# ML estimates for real and hypothetical materials

With ML-r²SCAN, we obtain for largely disordered CdSc on an a-ZrO$_{2}$ substrate (remark: a learned potential made the glass) a unrelaxed work of separation of 4.06 J/m². Calculations on Be3Zr on amorphous SiO2 with ML-r²SCAN (remark: a learned potential made the glass) yield a unrelaxed work of separation of 2.56 J/m². With ML-r²SCAN, we obtain for MgRh on an a-Al$_{2}$O$_{3}$ substrate (remark: a learned potential made the glass) a unrelaxed work of separation of 1.95 J/m². Calculations on Si$_{3}$Mg on an a-ZrO$_{2}$ substrate with ML-r²SCAN (remark: a learned potential made the glass) yield a unrelaxed work of separation of 2.19 J/m². Calculations on crystalline TaV on an a-ZrO$_{2}$ substrate with ML-r²SCAN (remark: a learned potential made the glass) yield a unrelaxed work of separation of 3.98 J/m². Calculations on largely disordered Hf$_{3}$Pd on an a-HfO$_{2}$ substrate, with 7 O/nm² at the interface with ML-r²SCAN (remark: a learned potential made the glass) yield a unrelaxed work of separation of 3.82 J/m². With ML-r²SCAN, we obtain for crystalline W3MoC4 on amorphous HfO2 (remark: a learned potential made the glass) a unrelaxed work of separation of 1.62 J/m². Calculations on crystalline Nb$_{3}$MoC$_{4}$ on an a-HfO$_{2}$ substrate, with 7 O/nm² at the interface with ML-r²SCAN (remark: a learned potential made the glass) yield a unrelaxed work of separation of 2.53 J/m².